Rough figures, taken from calculations and perturbed at random

According to approximate HSE06, an arsenic–boron defect pair (As_{Si}–B_{Si}) in α-quartz SiO2 (remark: the host may rearrange around As_Si–B_Si(-2)) has a binding energy E_b (As_{Si}^- + B_{Si}^- → (As_{Si}-B_{Si})^2-, isolated defects minus complex) of -0.36 eV. At the approximate HSE06 level, a boron–hydrogen defect pair (B_{Mg}–H_{i}) in MgO (#225) shows a binding energy E_b (neutral defects, isolated defects minus complex) of 6.09 eV.